Machine-learning estimates, not calculations

- film of Ta$_{2}$B (211) on hexagonal GaN (10$\bar{1}$0): ML-predicted r²SCAN+rVV10 (remark: this method failed a lab check: work of separation) separation work 2.9 J/m^2
- Fm-3m Ni(111) on C2/m TaSb2(20-1): ML-predicted r²SCAN+rVV10 separation work 2.6 J/m^2